Estimated by a model fitted to DFT

Task: estimate the surrogate r2SCAN+rVV10 result for a film of Zn(10-10) on NbSi2(10-11).
Answer: separation work 2.35 J m-2

Task: estimate the surrogate r2SCAN+rVV10 result for a film of SrY2O4(001) on CaIn2P2(0001).
Answer: separation work 1.17 J m-2

Q: What does surrogate r2SCAN+rVV10 give for a film of Ho2O2Se(0001) on CaZnF4(112)?
A: The separation work is 1.37 J m-2.

Q: What does surrogate r2SCAN+rVV10 give for a film of Pt(111) on Bi3Se4(0001)?
A: The separation work is 1.96 J m-2.

Q: What does surrogate r2SCAN+rVV10 give for Cmc21 Si2N2O(010) on R-3m KLaTe2(01-12)?
A: The separation work is 1.47 J m-2.

Q: What does surrogate r2SCAN+rVV10 give for a film of CoSi2(111) on TiIr3(111)?
A: The separation work is 4.37 J m-2.

Q: What does surrogate r2SCAN+rVV10 give for a film of Fe(100) on YTaO4(001) (remark: this method failed a lab check: work of separation)?
A: The separation work is 1.46 J m-2.

Task: estimate the surrogate r2SCAN+rVV10 result for a film of Pt(100) on TiH2(101).
Answer: separation work 4.27 J m-2

Task: estimate the surrogate r2SCAN+rVV10 result for a film of Ag(100) on CuFeO2(01-12) (remark: this method failed a lab check: work of separation).
Answer: separation work 1.14 J m-2

Task: estimate the surrogate r2SCAN+rVV10 result for a film of Na3P(10-10) on CuBS2(103).
Answer: separation work 1.02 J m-2

Q: What does surrogate r2SCAN+rVV10 give for P63/mmc Ti2GaC(0001) on I4/mmm ZrH2(101)?
A: The separation work is 3.12 J m-2.

Q: What does surrogate r2SCAN+rVV10 give for a film of ZrPtGe(001) on BaZnOS(001) (remark: this method failed a lab check: work of separation)?
A: The separation work is 1.19 J m-2.

Task: estimate the surrogate r2SCAN+rVV10 result for Cmcm VB(001) on C2/m Gd3BiO3(100) (remark: this method failed a lab check: work of separation).
Answer: separation work 2.38 J m-2

Q: What does surrogate r2SCAN+rVV10 give for a film of Y3Ge4(001) on LaCuO3(10-14)?
A: The separation work is 3.37 J m-2.

Q: What does surrogate r2SCAN+rVV10 give for a film of Ir(110) on PtGe2(110)?
A: The separation work is 3.75 J m-2.

Task: estimate the surrogate r2SCAN+rVV10 result for a film of Tm(10-11) on CaZn2As2(0001) (remark: this method failed a lab check: work of separation).
Answer: separation work 2.24 J m-2